Learned estimates of DFT results for real and hypothetical materials

We ran ML-r²SCAN shifted to the HSE06 gap on Ge(SeO₃)₂ [P2₁/c] and found that its ideal PCE at 0.5 μm absorber thickness (direct transitions only) is 0 %. We ran ML-r²SCAN shifted to the HSE06 gap on Rb₂Cr₂SiF₈ [Fm3̄m] and found that its ideal PCE at 0.5 μm absorber thickness (direct transitions only) is 1 %. We ran ML-r²SCAN+rVV10 shifted to the HSE06 gap on Cd2(OH)F3·H2O [P1] and found that its ideal PCE at 0.5 μm absorber thickness (direct transitions only) is 0 %. When BeCdS₂ [Pnma] is calculated with ML-r²SCAN+rVV10 shifted to the HSE06 gap, the ideal PCE at 0.5 μm absorber thickness (direct transitions only) is 1 %. We ran ML-r²SCAN shifted to the HSE06 gap on Rb₃CeCl₇ [Cm] and found that its ideal PCE at 0.5 μm absorber thickness (direct transitions only) is 3 %. When HfSnSe4 [Imm2] is calculated with ML-r²SCAN+rVV10 shifted to the HSE06 gap, the ideal PCE at 0.5 μm absorber thickness (direct transitions only) is 14 %. When Na₇MnCrBr₁₄ [Pnma] is calculated with ML-r²SCAN+U+rVV10 shifted to the HSE06 gap, the ideal PCE at 0.5 μm absorber thickness (direct transitions only) is 22 %. We ran ML-r²SCAN+U shifted to the HSE06 gap on TiNbO4 [C2/m] and found that its ideal PCE at 0.5 μm absorber thickness (direct transitions only) is 25 %. When manganese(II) molybdate [Pm3̄m] is calculated with ML-r²SCAN+U shifted to the HSE06 gap, the ideal PCE at 0.5 μm absorber thickness (direct transitions only) is 1 %. When BiY2AlO6 [I4/mmm] is calculated with ML-r²SCAN shifted to the HSE06 gap, the ideal PCE at 0.5 μm absorber thickness (direct transitions only) is 0 %. When Rb₂Fe₄AgF₁₅ [P2₁/m] is calculated with ML-r²SCAN+U shifted to the HSE06 gap, the ideal PCE at 0.5 μm absorber thickness (direct transitions only) is 1 %. We ran ML-r²SCAN shifted to the HSE06 gap on Sc25VO40 [C2] and found that its ideal PCE at 0.5 μm absorber thickness (direct transitions only) is 0 %. When CsK₂IrH₆ [Fm3̄m] is calculated with ML-r²SCAN shifted to the HSE06 gap, the ideal PCE at 0.5 μm absorber thickness (direct transitions only) is 0 %. When Cs₂CeB₂S₄O₂ [R3̄m] is calculated with ML-r²SCAN shifted to the HSE06 gap, the ideal PCE at 0.5 μm absorber thickness (direct transitions only) is 16 %. We ran ML-r²SCAN+U shifted to the HSE06 gap on MgNiW2O6 [Cmmm] and found that its ideal PCE at 0.5 μm absorber thickness (direct transitions only) is 20 %. When C₁₉H₃₁ClF₂O [P1] is calculated with ML-r²SCAN+rVV10 shifted to the HSE06 gap, the ideal PCE at 0.5 μm absorber thickness (direct transitions only) is 0 %. When GaS₂ [P1] is calculated with ML-r²SCAN+rVV10 shifted to the HSE06 gap, the ideal PCE at 0.5 μm absorber thickness (direct transitions only) is 11 %. We ran ML-r²SCAN shifted to the HSE06 gap on BiGa2ScO6 [Pmc21] and found that its ideal PCE at 0.5 μm absorber thickness (direct transitions only) is 0 %. We ran ML-r²SCAN shifted to the HSE06 gap on CaCu₄S₃ [Cmcm] and found that its ideal PCE at 0.5 μm absorber thickness (direct transitions only) is 22 %. When LaBiS3 [P21/m] is calculated with ML-r²SCAN+rVV10 shifted to the HSE06 gap, the ideal PCE at 0.5 μm absorber thickness (direct transitions only) is 16 %. We ran ML-r²SCAN shifted to the HSE06 gap on MgBa₂(PO₄)₂ [Cm] and found that its ideal PCE at 0.5 μm absorber thickness (direct transitions only) is 0 %. We ran ML-r²SCAN+rVV10 shifted to the HSE06 gap on Cs2PtAs2 [Cmcm] and found that its ideal PCE at 0.5 μm absorber thickness (direct transitions only) is 23 %. We ran ML-r²SCAN+rVV10 shifted to the HSE06 gap on C₃H₁₀N₂SeZn [Pbcm] and found that its ideal PCE at 0.5 μm absorber thickness (direct transitions only) is 0 %. We ran ML-r²SCAN shifted to the HSE06 gap on Bi2MgF8 [C2/m] and found that its ideal PCE at 0.5 μm absorber thickness (direct transitions only) is 0 %. When Si₆H₁₆AuBF₄N₄ [C2/c] is calculated with ML-r²SCAN+rVV10 shifted to the HSE06 gap, the ideal PCE at 0.5 μm absorber thickness (direct transitions only) is 0 %. We ran ML-r²SCAN+rVV10 shifted to the HSE06 gap on Fr₂Ni₃S₄ [Fmmm] and found that its ideal PCE at 0.5 μm absorber thickness (direct transitions only) is 6 %. We ran ML-r²SCAN+rVV10 shifted to the HSE06 gap on C16H10CdN6S2 [P-1] and found that its ideal PCE at 0.5 μm absorber thickness (direct transitions only) is 3 %. When SrLa3SbTe4 [R3m] is calculated with ML-r²SCAN+rVV10 shifted to the HSE06 gap, the ideal PCE at 0.5 μm absorber thickness (direct transitions only) is 18 %. We ran ML-r²SCAN+rVV10 shifted to the HSE06 gap on Y₂ThBi₆P₄Se₁₁ [P1̄] and found that its ideal PCE at 0.5 μm absorber thickness (direct transitions only) is 22 %. We ran ML-r²SCAN shifted to the HSE06 gap on CsAgBeF4 [P21/m] and found that its ideal PCE at 0.5 μm absorber thickness (direct transitions only) is 0 %. We ran ML-r²SCAN+rVV10 shifted to the HSE06 gap on Pb4Te3Cl2 [C2/m] and found that its ideal PCE at 0.5 μm absorber thickness (direct transitions only) is 26 %. When Ba₆HfIn₅Ag₃O₁₇ [P1̄] is calculated with ML-r²SCAN shifted to the HSE06 gap, the ideal PCE at 0.5 μm absorber thickness (direct transitions only) is 3 %.